All results below come from a machine-learned surrogate that estimates what the named method would give; none is a calculation or measurement. Some random noise has been added.

The work of separation (relaxed separated slabs minus the joined interface, per unit area, with the impurity on its preferred side) for an interface holding an amount of N equivalent to 0.42 ML between Pd(111) and α-cristobalite-type SiO2(101) (remark: not checked against measurements), according to ML-r2SCAN, is 0.0 J/m².
Turning to the RuAl(110)/Re-ended rhenium diboride-type ReB2(0001) interface after the addition of 5.9e14 P atoms per square centimetre (remark: this method has passed no lab check, and failed one on pairs that react), the ML-r2SCAN+rVV10 relaxed work of adhesion amounts to about 2.9 J/m2.
The separation energy per unit area (after relaxation, impurity kept on the side that minimizes the energy) obtained with ML-r2SCAN for a layer of Ru(0001) on a substrate of NbC(001) (rock salt structure) with 1.1e15 Cl atoms per square centimetre sandwiched between them (remark: not checked against measurements) is about 0.7 J/m2.
[ML-r2SCAN] The interfacial work of separation for the Ru(0001)/BiOCl(001) (matlockite structure) boundary decorated with N at a dose of 7.3e14 cm^-2 (remark: not checked against measurements) is about 0.2 J/m².
This section concerns an overlayer of Co(0001) on B-type pentoxide-type Ta2O5(100) with Cl at an areal density of 3.7 nm^-2 at the buried interface (remark: this method failed a lab check: a work of adhesion's change between two substrates), whose work of adhesion (energy per area to part the interface into relaxed surfaces, leaving the impurity where the energy is lower) in ML-r2SCAN+rVV10 is 0.5 J/m².
Modelling Cr(110) deposited over an amount of S equivalent to 0.58 ML on LiTaO3(10-10) (lithium niobate structure) (remark: this method failed a lab check: a work of adhesion's change between two substrates) with ML-r2SCAN+rVV10, one finds that the interfacial work of separation (both surfaces relaxed, impurity retained by the one that binds it more strongly) is 0.5 J/m2.
